Estimated by a model fitted to DFT

1. cubic diamond (C), nitrogen–nitrogen complex (N$_\text{i}$–N$_\text{C}$): estimated HSE06 hybrid DFT binding energy E$_b$ (> 0 is attractive) for N$_\text{C}$ (q = +1) + N$_\text{i}$ (q = 0) ⇌ (N$_\text{C}$-N$_\text{i}$) (q = +1) 1.79 eV
2. zircon (ZrSiO$_4$), nickel–yttrium complex (Ni$_\text{i}$–Y$_\text{Si}$): ML-predicted HSE06 hybrid DFT (remark: shallow levels aren't counted) transition level ε(0/−) measured from the VBM 4.04 eV
3. m-ZrO$_2$, chlorine–beryllium complex (Cl$_\text{i}$–Be$_\text{i}$): estimated HSE06 hybrid DFT (remark: shallow levels aren't counted) transition level ε(2+/+) measured from the VBM 2.95 eV
4. HfZrO$_4$ in Pc, monoclinic, tungsten–strontium complex (W$_\text{Hf}$–Sr$_\text{Zr}$), ordered mixed crystal: estimated HSE06 hybrid DFT binding energy E$_b$ (> 0 is attractive) for Sr$_\text{Zr}$ (q = -2) + W$_\text{Hf}$ (q = -4) ⇌ (Sr$_\text{Zr}$-W$_\text{Hf}$) (q = -6) -0.71 eV